A fitted model's guesses for materials that may not exist

With ML-DFT (PBEsol), we obtain for AlSiAsO<sub>6</sub> (space group P4<sub>2</sub>nm) an ε<sub>∞</sub> of 4.0.

With ML-r2SCAN meta-GGA, we obtain for ZnH2 (space group Ibam) a modulus of elasticity in shear of 14 GPa.

With ML-r2SCAN meta-GGA, we obtain for amorphous N52Bi48 oxynitride with 90% N (remark: a learned potential made the glass) a static k value of 21.

With ML-r²SCAN+rVV10 with HSE06 band edges, we obtain for Cmcm CaSO4(010) on I41/a SrZnF4(001) a hole barrier from the film into the substrate of 1.7 eV.

With ML-r2SCAN meta-GGA, we obtain for the (100) face of BiPtSn (space group P2<sub>1</sub>3) a r²SCAN adsorption energy of CO of -0.8 eV.

With ML-r²SCAN+rVV10, we obtain for Al<sub>30.9</sub>Hf<sub>9.2</sub>O<sub>49.6</sub>N<sub>10.2</sub> glass (remark: a learned potential made the glass) a mass density (ρ) of 5.0 g/cm3.

With ML-r²SCAN+rVV10 with HSE06 band edges, we obtain for a Co(0001) coating on BaO-terminated BaSnO<sub>3</sub>(001) (cubic perovskite structure) an n-type Schottky barrier of -0.4 eV.

With ML-r²SCAN with hybrid band edges, we obtain for the LaO<sub>0.91</sub>N<sub>0.39</sub>/Ge interface (remark: a learned potential made the glass; this method failed a lab check) a CBO (insulator minus the semiconductor) of 1.4 eV.